Machine-learning estimates, not calculations

1. HoTl(100) (Pm3̄m)/GaN(112̄0) (P6₃mc) stack: ML-estimated r²SCAN+rVV10 (remark: this method failed a lab check: work of separation) ideal work of separation 3.04 J/m2
2. Sn(110) (I4₁/amd)/Nb₆C₅(111̄) (C2/m) stack: ML-estimated r²SCAN+rVV10 ideal work of separation 2.6 J/m2
3. BaCu₂O₂(001) (I4₁/amd)/KH(100) (Fm3̄m) stack: ML-estimated r²SCAN+rVV10 ideal work of separation 1.24 J/m2
4. MoO₂(101̄) (P2₁/c)/NbSi₂(0001) (P6₂22) stack: ML-estimated r²SCAN+rVV10 ideal work of separation 2.13 J/m2
5. Fm-3m BaO(100) on R-3 La4Ti3O12(01-12): ML-estimated r²SCAN+rVV10 ideal work of separation 0.99 J/m2
6. RuAl(100) (Pm3̄m)/Ag₃AsS₃(112̄0) (R3c) stack: ML-estimated r²SCAN+rVV10 (remark: this method failed a lab check: work of separation) ideal work of separation 3.09 J/m2
7. Pm-3m LaCd(100) on P-31m CdAs2O6(10-10): ML-estimated r²SCAN+rVV10 (remark: this method failed a lab check: work of separation) ideal work of separation 5.04 J/m2
8. TiAl₃(001) (I4/mmm)/Mg(101̄1) (P6₃/mmc) stack: ML-estimated r²SCAN+rVV10 ideal work of separation 2.09 J/m2